# Values estimated by a neural network for possibly hypothetical materials (not first-principles results)

ML-r2SCAN run on Gd2SO6 (I-42m) finished: ab-plane effective electron mass = 13 m0
ML-r2SCAN+U run on Li2CoCd7Fe2W4O24 (P1) finished: largest atomic magnetic moment = 4 Bohr magnetons